Estimates from a network trained on simulations for possibly hypothetical materials:

Al2HfS5 (aluminum hafnium sulfide) (C2/m, monoclinic) | ML-r2SCAN+rVV10 | predicted energy band gap 1.5 eV
Mo4Cr (I4/m) | ML-r2SCAN meta-GGA | predicted energy band gap 0.0 eV
Fe2Pd3Zn intermetallic (P321, trigonal) | ML-r2SCAN meta-GGA | predicted energy band gap 0.0 eV
Hf2Au3 (P4/nmm) | ML-r2SCAN meta-GGA | predicted energy band gap 0.0 eV